Surrogate-model predictions for real and hypothetical materials

ML-PBEsol run on Mg2InSn2 [P4/mbm], (100) surface finished: surface energy = 0.51 J/m²
ML-r2SCAN run on amorphous Fe71P19B10 (remark: a learned potential made the glass) finished: density = 6.95 g/cm³
ML-r2SCAN run on (11-22)-oriented Mn12P5Sb9Sn3V3 surface [#187] finished: work function = 4.40 eV
ML-r2SCAN run on crystalline Ti3MoC4/Al2O3 (remark: a learned potential made the glass; this method failed a lab check) finished: effective work function = 4.16 eV
ML-r2SCAN+rVV10 run on melt-quenched amorphous B27.5Al16.8O34N21.7 (remark: a learned potential made the glass) finished: Young's modulus = 113 GPa
ML-r2SCAN run on (0001)-oriented RbRhS4Sn surface [#148] finished: ionization potential = 2.89 eV
ML-r2SCAN+U run on BaO8P2W [#12] finished: mean electron effective mass = 9.2 electron masses
ML-BEEF-vdW, on RPBE's structures run on (0 1 0)-oriented PdSiW surface [#63] finished: adsorption energy of CO by BEEF-vdW = -1.07 eV
ML-HSE06 run on Ba3MgO4 [P4/nmm], K on Ba's site (remark: further charges may be stable) finished: transition level above valence band (0/-1) = 0.26 eV
ML-r2SCAN+rVV10, averaged at 300 K run on Bi3LaLuO10Sb [#1] finished: mean hole mass = 4.5 mₑ
ML-r2SCAN run on melt-quenched amorphous Mg19Si17.9Ti2.8O60.3 (remark: a learned potential made the glass) finished: predicted gap with tail states = 3.39 eV
ML-r2SCAN run on Br4CsH4PZn [#2] finished: static dielectric constant = 5.72